Estimates, from a fitted model

# ML-estimated band gap [eV]; ML-estimated formation enthalpy [eV/atom]; ML-estimated Debye temperature θ_D [K]; ML-estimated coefficient of linear thermal expansion [10⁻⁶/K]
BiCoSe3 | 0.48, -0.34, 190, 12.9
Ga₀.₅₆In₀.₄₄Se | 1.21, -0.61, 201, 13.6
InSmSr₂Se₅ [Cmc2₁] | 2.29, -1.79, 220, 13.1
Rb₄Cs₃Te₄ | 2.72, -1.19, 109, 34.3
K₀.₈Na₀.₂GdMo₂O₈ | 3.84, -2.52, 307, 15.0
Sr₆DyNaO₈ [Pm3̄] | 5.28, -3.08, 411, 13.7
LiBrO₂ | 3.26, -0.84, 242, 33.9
Cu₂Zn₀.₈₈Cd₀.₁₂SnS₄ | 1.49, -0.59, 302, 9.4